Estimated by a model fitted to DFT

Fm-3m platinum(110) on top of Pm-3m cesium lead chloride (100) by ML-estimated r²SCAN+rVV10 (remark: this method failed a lab check: work of separation) -> work of separation 1.2 J/m²
Pm-3m BaMoO3(110) on top of F-43m copper(I) bromide (110) by ML-estimated r²SCAN+rVV10 (remark: this method failed a lab check: work of separation) -> work of separation 0.93 J/m²
Os(0001) on YAlO3(100) (orthorhombic perovskite structure) by ML-estimated r²SCAN+rVV10 (remark: this method failed a lab check: a work of adhesion's change between two substrates) -> work of separation 1.43 J/m²
interface between cobalt(0001) and Hf-terminated orthorhombic perovskite-structured strontium hafnate (010) by ML-estimated r²SCAN+rVV10 (remark: this method failed a lab check: a work of adhesion's change between two substrates) -> work of separation 1.52 J/m²
Pm-3m TiRu(110) on top of P2_13 iron monosilicide (110) by ML-estimated r²SCAN+rVV10 (remark: this method failed a lab check: work of separation) -> work of separation 4.92 J/m²
Pnma SrHfO3(101) on Pm-3m BaSnO3(100) by ML-estimated r²SCAN+rVV10 -> work of separation 3.11 J/m²
interface between Pt3Sn(111) and rutile-structured ruthenium dioxide (110) by ML-estimated r²SCAN+rVV10 (remark: this method has passed no lab check, and failed one on pairs that react) -> work of separation 1.64 J/m²
P6_3/mcm Hf5Al3N(10-11) on top of P6_3/mmc Zr2InN(10-10) by ML-estimated r²SCAN+rVV10 -> work of separation 1.9 J/m²